Surrogate-model predictions

| formula | method | work of separation [J/m²] |
|---|---|---|
| monoclinic ZrO₂(11-1) grown on RuAl₂(111) | ML-r2SCAN+rVV10 | 1.82 |